In place of calculations or measurements, all entries below give a machine-learned model's estimate of what the named method would yield. Some random noise has been added.

Evaluating the impurity-modified work of separation for Sn(100)/Fe2P-structured Pd2Si(10-11) with 7.0e14 Cl atoms per square centimetre between film and substrate (remark: not checked against measurements) with estimated DFT (r2SCAN) gives about 0.3 J m-2.
If estimated DFT (r2SCAN) is used for V-terminated 211 MAX-structured V2AlC(0001) coated with Cu(001), with 1.2e15 atoms/cm² of S at the boundary (remark: not checked against measurements), the resulting relaxed work of separation (cost per unit area of detaching the film, with the impurity on the more favourable face) is about 1.1 J m-2.
Density functional theory with estimated r2SCAN+rVV10 puts the impurity-modified work of separation for Ir(001) on Ga2O3(11-20) (corundum type) with B at an areal density of 11.7 nm^-2 between them (remark: this method failed a lab check: a work of adhesion's change between two substrates) at 2.73 J m-2.
The predicted relaxed work of separation (impurity left on the energetically preferred surface) for a layer of Bi(0001) on a substrate of tugarinovite-structured MoO2(-101) with 3/4 ML of C sandwiched between them (remark: not checked against measurements), using estimated DFT (r2SCAN), is 0.03 J m-2.
For the work of separation of an interface holding 5.7 atoms/nm² of Mg between Pd(111) and CrB-structured VB(111) (remark: this method has passed no lab check, and failed one on pairs that react), estimated r2SCAN+rVV10 yields about 3.36 J m-2.
For the Sn(100)/fluorite-structured CoSi2(111) junction incorporating F at a dose of 9.0e14 cm^-2 (remark: not checked against measurements), estimated DFT (r2SCAN) gives the relaxed separation energy per unit area as 0.2 J m-2.
Result for Pd(111) bonded to ZrO2(110) (polar orthorhombic hafnia type) with Mg at a dose of 9.4e14 cm^-2 in between (remark: not checked against measurements), estimated DFT (r2SCAN) level, work of separation (relaxed, with the impurity staying on whichever surface gives the lower energy): 1.27 J m-2.
The estimated r2SCAN+rVV10 value of the relaxed separation work for the Ta(110)/bixbyite-structured Sc2O3(110) stack with 7.3 atoms/nm² of O between the layers (remark: this method failed a lab check: a work of adhesion's change between two substrates) is 1.4 J m-2.
Estimated relaxed work of separation (cost per unit area of detaching the film, with the impurity on the more favourable face) for Au(001) on rhombohedral MoB2-structured MoB2(10-14) with Zr at 7.1 atoms per nm² where the two meet (remark: not checked against measurements) (estimated DFT (r2SCAN)): about 2.92 J m-2.
